Throughout this document, values are a machine-learned model's estimates of what the named functional would produce, not calculations or measurements. Some random noise has been added.

In the surrogate hybrid DFT (HSE06) description of Ti at an interstitial site added to the dopant-decorated vacancy MgV in Si, the incremental binding energy (separate cluster and interstitial minus the combined complex, all neutral) is 2.2 eV.
At the surrogate hybrid DFT (HSE06) level, the defect-pair binding energy (all species neutral, positive for attraction) for a single Ge atom replacing Mo paired with a single Fe atom replacing Mo at nearest-neighbour distance in molybdenum disulfide monolayer is 1.2 eV.
We consider substitutional S at an interface site in the erbium antimonide (rock salt)/silicon(110) stack (remark: an idealized interface), for which the surrogate DFT (r2SCAN) solute segregation energy (energy with the dopant at its preferred interface site less that with it in the semiconductor) is -3.0 eV.
For a system consisting of the gold-boron pair (Au_i–B_i) in 4H-SiC (P63mc, #186), the surrogate hybrid DFT (HSE06) binding energy of the complex (positive = bound) for neutral defects is 2.5 eV.
